Task: estimate the ML-r²SCAN+rVV10 result for R-3m Cs2O(0001) on P21/m HfS3(001) (remark: this method failed a lab check).
Answer: work of separation W<sub>sep</sub> 0.51 J/m2

Q: What does ML-DFT-r2SCAN give for a neutral Pt vacancy in Ba2Cr3As2Pt2 (I4/mmm) (Pt-rich)?
A: The defect formation enthalpy ΔH<sub>f</sub> is 1.91 eV.

Task: estimate the ML model of a dielectric-dependent hybrid + SOC result for the β-Ga<sub>0.5</sub>Al<sub>1.5</sub>O<sub>3</sub>/β-Ga<sub>1.25</sub>Al<sub>0.75</sub>O<sub>3</sub> heterojunction, coherently strained to (010)-oriented β-Al<sub>0.25</sub>Ga<sub>1.75</sub>O<sub>3</sub> (remark: this method failed a lab check).
Answer: ΔE<sub>c</sub> (second layer relative to the first layer) -0.71 eV

Q: What does ML-DFT-HSE06 give for Ti<sub>4</sub>Ni<sub>3</sub>CaO<sub>12</sub> (Im-3)?
A: The predicted E<sub>gap</sub> is 3.23 eV.

Task: estimate the ML-DFT-r2SCAN result for the (010) surface of Sn<sub>7</sub>In<sub>2</sub>Ba<sub>2</sub> (C2/m).
Answer: γ<sub>surf</sub> 0.39 J/m2

Task: estimate the ML-DFT-r2SCAN result for Ba3N2 (P21).
Answer: low-frequency dielectric constant 33.1

Task: estimate the ML-DFT-HSE06 result for Ba<sub>6</sub>Ca<sub>6</sub>TeMo<sub>3</sub>O<sub>24</sub> (I4/m).
Answer: ε<sub>inf</sub> 4.00

Q: What does ML-RPBE give for the (010) surface of GaRh<sub>2</sub>La<sub>2</sub> (Immm)?
A: The adsorption energy of CO calculated with the RPBE functional is -1.52 eV.